Estimates, from a fitted model

For each compound: ML-estimated E_g [eV]; ML-estimated ΔH_f [eV/atom]; ML-estimated bulk modulus B [GPa]; ML-estimated Debye temperature [K]; ML-estimated volume per atom [Å³ per atom]
rhombohedral Si1.2SnGe1.8Se4 [R3m, rhombohedral]: 1.17 -0.39 36.0 203 24.5
BaSbP2Cl [Cmcm]: 1.52 -1.12 32.6 218 27.5
Cs2DyAg2.76Li0.24Te4: 1.62 -0.97 24.1 144 33.4
Li10Nb3InBr4O24: 3.96 -1.66 48.9 384 12.31
Eu0.94Sn0.06CdGeS4: 2.52 -1.16 44.1 238 24.0
K0.94Tl0.06GaS2: 3.25 -1.22 29.5 237 25.2
BaMgHg2Te4 [I-42m]: 1.05 -0.82 30.1 146 33.2
Na2Hg3S4: 2.28 -0.59 30.1 165 23.6